{"formula": "melt-quenched amorphous Ti0.34La0.35Si0.31O1.825", "xc": "ML-HSE06", "remark": "a learned potential made the glass", "estimated gap with tail states [eV]": 4.72}
{"formula": "Cu2In2S5Zn", "sg": "Cm, no. 8", "case": "P_S", "xc": "an ML model of the study of a defect (r2SCAN, against HSE06's band edges)", "remark": "further charges may be stable", "defect's formation energy in mid-gap, under the growth that favours it [eV]": 0.71}
{"formula": "CaO3RbY", "sg": "P21/c, no. 14", "case": "at a temperature of 300 K", "xc": "ML-r2SCAN", "isotopically pure lattice thermal conductivity [W/(m K)]": 4.3}
{"formula": "Li2MoTe3", "sg": "P-1, no. 2", "xc": "ML-r2SCAN", "bulk modulus [GPa]": 23.9}
{"formula": "LiMgSb", "sg": "P63/mmc, no. 194", "xc": "ML-r2SCAN+rVV10", "remark": "without LO-TO splitting", "highest zone-center phonon [cm-1]": 339}
{"formula": "AuBaSr2", "sg": "Cmcm, no. 63", "xc": "ML-r2SCAN+rVV10", "estimated band gap [eV]": 0.00}
{"formula": "Ga2SSc2", "sg": "R-3m, no. 166", "case": "(11-20)-oriented surface", "xc": "ML-r2SCAN", "work function [eV]": 3.86}
{"formula": "BaHf(PO4)2", "sg": "C2/m", "case": "Nb on Hf's site", "xc": "ML-r2SCAN with HSE06 band edges", "remark": "further charges may be stable", "transition level above valence band (0/-1) [eV]": 4.95}
{"formula": "single-layer WSe2–a-Si0.9Al0.1O1.95 interface", "xc": "ML-r2SCAN with hybrid band edges", "remark": "a learned potential made the glass; this method failed a lab check", "electron barrier [eV]": 2.22}
{"formula": "Ge0.96875Si0.03125–Ge0.90625Si0.09375 heterointerface, coherently strained to (110)-oriented Ge", "xc": "ML-HSE06 + spin-orbit coupling", "remark": "this method failed a lab check", "electron barrier from the first layer into the second [eV]": -0.01}
{"formula": "Nb2PdSe6", "sg": "C2/m, no. 12", "xc": "ML-r2SCAN", "plasma frequency [eV]": 1.87}
{"formula": "TiAuGa", "sg": "P63/mmc", "case": "Ga and Au on each other's sites, charge: 0", "xc": "ML-r2SCAN", "energy to exchange two nearby atoms [eV]": 0.50}
{"formula": "Na2K5O2Br3", "sg": "I4/mmm", "xc": "ML-r2SCAN", "estimated band gap [eV]": 1.66}
{"formula": "Hg3SeS2", "sg": "Cc", "case": "interstitial Sc", "xc": "an ML model of the study of a defect (r2SCAN+rVV10, against HSE06's band edges)", "remark": "further charges may be stable", "defect's formation energy in mid-gap, under the growth that favours it [eV]": 0.50}
{"formula": "AsSe3Y4", "sg": "I4/mmm, no. 139", "case": "single As ↔ Y site swap, charge: 0", "xc": "ML-r2SCAN", "energy to exchange two nearby atoms [eV]": 7.61}
{"formula": "BaHgS4Si", "sg": "Ama2, no. 40", "xc": "ML-r2SCAN+rVV10", "electron effective mass [m_e]": 0.53}
{"formula": "CuFeZn", "sg": "P63/mmc, no. 194", "case": "(21-30)-oriented surface", "xc": "ML-r2SCAN", "surface energy [J/m2]": 1.75}
{"formula": "Al10Au5Ge2Y2", "sg": "I4/mmm, no. 139", "case": "(105)-oriented surface", "xc": "ML-r2SCAN", "work function [eV]": 4.26}
{"formula": "BaCaF7V", "sg": "P21/c, no. 14", "xc": "ML-r2SCAN+U", "formation energy [eV/atom]": -3.83}
{"formula": "Fr2NaTlAs2", "sg": "Ibam", "xc": "ML-r2SCAN+rVV10", "hole mass [m_e]": 0.95}
{"formula": "melt-quenched amorphous Al0.56Nb0.27Ga0.17O1.77", "xc": "ML-r2SCAN", "remark": "a learned potential made the glass", "static dielectric constant": 12.4}
{"formula": "Cu(001)/MgAl2O4(001)", "xc": "ML-r2SCAN+rVV10", "remark": "this method failed a lab check", "work of separation [J/m²]": 0.80}
{"formula": "SiAs2O7", "sg": "P63/m", "xc": "ML-HSE06", "formation energy [eV/atom]": -1.63}
{"formula": "As2Mg4P6Si", "sg": "C2/c, no. 15", "xc": "ML-r2SCAN", "formation energy [eV/atom]": -0.46}
{"formula": "I32Zn17", "sg": "R-3m, no. 166", "xc": "ML-r2SCAN+rVV10", "estimated band gap [eV]": 2.15}
{"formula": "calcium selenide", "sg": "Fm-3m, no. 225", "case": "Mn_Ca", "xc": "ML-r2SCAN+rVV10 with HSE06 band edges", "remark": "further charges may be stable", "transition level above valence band (+1/0) [eV]": 0.22}
{"formula": "ordered ZnTe0.8S0.2", "sg": "Imm2, no. 44", "case": "Li_Zn, in the growth regime where the defect forms most readily", "xc": "ML-r2SCAN+rVV10 with HSE06 band edges", "remark": "further charges may be stable", "formation energy with Fermi level in mid gap [eV]": -0.28}
{"formula": "ZnO(11-20)/LaOF(100)", "xc": "ML-r2SCAN+rVV10 with HSE06 band edges", "valence offset (film less substrate) [eV]": 0.58}
{"formula": "In0.25Ga0.75P/ZnSe on AlP(110)", "xc": "ML-HSE06 + spin-orbit coupling", "remark": "this method failed a lab check", "hole barrier from the first layer into the second [eV]": 0.38}
{"formula": "melt-quenched amorphous Al0.68Si0.22B0.1O1.61", "xc": "ML-r2SCAN", "remark": "a learned potential made the glass", "static dielectric constant": 6.85}
{"formula": "AuCaSr2", "sg": "P4mm, no. 99", "xc": "ML-r2SCAN", "plasma frequency [eV]": 3.38}
{"formula": "AlP0.375As0.625–In0.8125Al0.1875P0.6875Sb0.3125 heterointerface, coherently strained to (001)-oriented GaAs", "xc": "ML-HSE06 + spin-orbit coupling", "remark": "this method failed a lab check", "electron barrier from the first layer into the second [eV]": 0.04}